Machine-learning estimates, not calculations

When a monoclinic TaSe<sub>3</sub> (10-2)/cubic YZn (110) junction is calculated with surrogate r2SCAN+rVV10, the work of separation is 1.93 J/m².

When a cubic Ca (100)/hexagonal AlB<sub>2</sub> (0001) junction is calculated with surrogate r2SCAN+rVV10, the work of separation is 2.62 J/m².

When a rhombohedral NaYS<sub>2</sub> (0001)/cubic AlAs (111)A junction is calculated with surrogate r2SCAN+rVV10, the work of separation is 0.56 J/m².

We ran surrogate r2SCAN+rVV10 on a B2 TlCl (100)/monoclinic LaTaO<sub>4</sub> (100) junction and found that its work of separation is 0.46 J/m².

When R-3m CsICl2(01-12) on C2/c Ta2O5(100) is calculated with surrogate r2SCAN+rVV10, the work of separation is 0.34 J/m².

We ran surrogate r2SCAN+rVV10 on a cubic TiRu (100)/rhombohedral KLaTe<sub>2</sub> (01-12) junction (remark: this method failed a lab check: work of separation) and found that its work of separation is 1.53 J/m².

We ran surrogate r2SCAN+rVV10 on a tetragonal InGaP<sub>2</sub> (001) [zincblende (100)]/cubic perovskite RbGeI<sub>3</sub> (110) junction and found that its work of separation is 0.27 J/m².

When P63/mmc Ti2GaN(0001) on P-3m1 NiTe2(0001) is calculated with surrogate r2SCAN+rVV10, the work of separation is 3.02 J/m².

When a hexagonal Y<sub>5</sub>Ge<sub>3</sub> (0001)/rhombohedral PdCoO<sub>2</sub> (0001) junction is calculated with surrogate r2SCAN+rVV10, the work of separation is 4.79 J/m².

When a Chevrel-phase Mo<sub>3</sub>Te<sub>4</sub> (10-11)/orthorhombic Sr<sub>2</sub>Ge (100) junction is calculated with surrogate r2SCAN+rVV10 (remark: this method failed a lab check: work of separation), the work of separation is 1.29 J/m².

We ran surrogate r2SCAN+rVV10 on Fm-3m Cu(110) on P213 RhSi(110) and found that its work of separation is 3.03 J/m².

When Li(110) on Ca-ended CaZrO3(010) (orthorhombic perovskite structure) is calculated with surrogate r2SCAN+rVV10 (remark: this method failed a lab check: a work of adhesion's change between two substrates), the work of separation is 0.99 J/m².

We ran surrogate r2SCAN+rVV10 on I4/mmm Mn3Ga(001) on P-6m2 GaSe(0001) (remark: this method failed a lab check: work of separation) and found that its work of separation is 0.94 J/m².

When an Os (0001) coating on TiSi<sub>2</sub> (111) (C49 structure) is calculated with surrogate r2SCAN+rVV10 (remark: this method has passed no lab check, and failed one on pairs that react), the work of separation is 4.14 J/m².

We ran surrogate r2SCAN+rVV10 on a CsCl-type TbMg (111)/MgCu2-type ZrW<sub>2</sub> (111) junction and found that its work of separation is 3.93 J/m².

When a cubic Rb<sub>2</sub>O (111)/tetragonal Rb<sub>2</sub>HgO<sub>2</sub> (001) junction is calculated with surrogate r2SCAN+rVV10, the work of separation is 0.35 J/m².